Estimates, from a fitted model

Table. ML-estimated Debye temperature [K].
tantalum iron oxide Ta$_{1.12}$Fe$_{0.88}$O: 400
Mo5BP2: 500
chromous phosphide: 520
zirconium molybdenum antimonide ZrMo$_2$Sb$_2$ [No. 70]: 310
PrSb11.92Ge0.08Ru4: 260
As$_{0.1}$P$_{0.9}$: 300
Li2AlSi2: 570
NaAl0.97Ga0.03Si: 370
La-Zr compound La$_{0.02}$Zr$_{0.98}$ [No. 194]: 270
europium zinc phosphide Eu$_3$Zn$_2$P$_4$: 300
Ba$_{0.92}$Sn$_{9.51}$Sb$_{2.49}$Ni$_4$: 250
Ti-Rh-In compound TiRhIn: 290
CrSCl: 300
Pd-Ga-Co compound PdGa$_5$Co: 330
Ta$_{1.03}$Se$_{0.5}$S$_{1.5}$: 220
SbO$_2$F: 400